Within ML-RPBE, an ordered FeTe0.75S0.25(106) slab [P4mm, #99] is found to have a *CO adsorption energy ΔE from RPBE of -0.7 eV.
a TaSmB4(10-10) slab [P6/mmm, #191] was studied in ML-RPBE, where its RPBE adsorption energy of N equals -1.3 eV.
Within ML-RPBE, a kappa-Mo4Hf9Ge(0001) slab is found to have a RPBE adsorption energy of O of -3.1 eV.
a tetragonal FeBiO3(100) slab was studied in ML-RPBE, where its RPBE adsorption energy of N equals 2.1 eV.
a SnIn(110) slab [F-43m, #216] was studied in ML-RPBE, where its *OH adsorption energy ΔE from RPBE equals 0.1 eV.
a Fe5GeB(111) slab [C2, #5] was studied in an ML model of the study of adsorption in HSE06+D4 (starting from r2SCAN's structures), where its adsorption energy of hydrogen from HSE06 with the D4 dispersion correction equals -0.9 eV.
Within ML-RPBE, an In2PdTi3(001) slab [P4/mmm, #123] is found to have a RPBE adsorption energy of N of -2.3 eV.
a TaHfO3N(010) slab [Cm, #8] was studied in an ML model of the study of adsorption in HSE06 (starting from r2SCAN+rVV10's structures), where its HSE06 adsorption energy of CO equals -0.8 eV.